Surrogate-model predictions

We ran surrogate r2SCAN+rVV10 on cubic YMg(100) on cubic IrAs3(100) (remark: this method failed a lab check: work of separation) and found that its work of separation is 3.73 J/m².
When cubic NdHg(110) on tetragonal CuGaS2(101) is calculated with surrogate r2SCAN+rVV10 (remark: this method failed a lab check: work of separation), the work of separation is 1.91 J/m².